F4 O2 Re1 Tl1 in P4̄2₁m, #113 / ML-DFT-HSE06 / predicted band gap: 4.1 eV
La1 Ni1 O6 U1 in P3̄1c, #163 / ML-DFT-HSE06 / predicted band gap: 2.8 eV